Machine-learning estimates, not calculations

crystal  symmetry  case  theory  remark  result
zinc-blende InP  -  Sc_In-Cr_i complex  ML-estimated HSE06  shallow levels aren't counted  thermodynamic +1/0 level above the valence band 1.1 eV
crystalline InGaZnO4, with Ga and Zn ordered in rows  -  Re_Ga-Sr_In complex  estimated HSE06  shallow levels aren't counted  transition level for +1/0 relative to the VBM 2.56 eV
rutile TiO2  P42/mnm  fluorine substituting for oxygen paired with an extra, interstitial copper atom  surrogate HSE06  shallow levels aren't counted  ε(+3/+2) above the valence band maximum 1.59 eV
HfO2  Pca21  nearest-neighbour pair of Zr substituting for Hf and Na occupying one Hf site  ML-estimated HSE06  shallow levels aren't counted  transition level above valence band (0/-1) 0.96 eV